Calculated results with some random noise added

{"formula": "monoclinic hafnium oxide", "sg": "#14", "case": "substitutional nitrogen on the oxygen site adjacent to substitutional nitrogen on the oxygen site", "xc": "approximate hybrid DFT (HSE06)", "remark": "N_O–N_O(+6) may not be converged", "(4+/6+) thermodynamic transition level above the valence band edge [eV]": -0.19}